Approximate values from a learned model for known or invented materials:

We ran ML-r2SCAN on Ge1 Pt2 Si1 Y2 (Cmmm) and found that its plasmonic figure of merit −ε′/ε″ at 633 nm is 0.19. We ran ML-r2SCAN on Ge1 La2 Pt3 (Fmmm) and found that its plasmonic figure of merit −ε′/ε″ at 633 nm is 0.18. When Mn2Cu4Zn3 (P-3m1) is calculated with ML-r2SCAN, the plasmonic figure of merit −ε′/ε″ at 633 nm is 0.92. When Mn2 P1 Pt4 Y2 (I4/mmm) is calculated with ML-r2SCAN, the plasmonic figure of merit −ε′/ε″ at 633 nm is 0.07. We ran ML-r2SCAN+rVV10 on LuSe2S (Cmcm) and found that its plasmonic figure of merit −ε′/ε″ at 633 nm is 3.22. When Al2 Rh11 Sc6 Zr3 (Cmmm) is calculated with ML-r2SCAN, the plasmonic figure of merit −ε′/ε″ at 633 nm is 0.16. We ran ML-r2SCAN on Au12 Ba15 Cu8 Mg10 Si10 (Cm) and found that its plasmonic figure of merit −ε′/ε″ at 633 nm is 0.06. When Al18 Pb4 Pd6 Sb3 Sr5 (C2/m) is calculated with ML-r2SCAN, the plasmonic figure of merit −ε′/ε″ at 633 nm is 0.04.